## Zr3Ho4O12 [P-1]
ML-HSE06 results
clamped-ion dielectric permittivity ε(∞): 3.98

## LiBeAsO4 [I-4]
ML-HSE06, on the structure from r²SCAN results
ε∞ (HSE06): 2.69

## ordered Mg0.125Zn0.875Se [F-43m]
ML-r²SCAN results
electronic dielectric permittivity εel (r2SCAN meta-GGA): 6.08

## B2In4O9 [P2]
ML-r²SCANh results
clamped-ion dielectric permittivity ε(∞): 3.69

## ordered Sr0.5Ca0.5Se [R-3m]
ML-r²SCAN results
electronic dielectric permittivity εel (r2SCAN meta-GGA): 4.87

## SrZn15SeS15 [Pc]
ML-HSE06 results
clamped-ion dielectric permittivity ε(∞): 5.12

## YF4 [I41/amd]
ML-r²SCAN+rVV10 and HSE06 results
clamped-ion dielectric permittivity ε(∞): 2.62

## Be2Si2O5(OH)2·H2O [Fdd2]
ML-r²SCAN results
clamped-ion dielectric permittivity ε(∞): 2.39